Cu(110)–monolayer GeSe interface
functional: ML-r²SCAN+rVV10
unrelaxed work of separation: 1.83 J/m²

Cu3Au(111) deposited on PbWO4(101)
functional: ML-r²SCAN+rVV10 with HSE06 band edges
electron barrier: 2.07 eV

AuSn(10-11) contact to Mg2V2O7(001)
functional: ML-r²SCAN+rVV10 with HSE06 band edges
remark: this method failed a lab check
electron barrier: 0.45 eV

ZrSiS(001) contact to ZnSiAs2(110)
functional: ML-r²SCAN+rVV10 with HSE06 band edges
remark: this method failed a lab check
electron barrier: 1.15 eV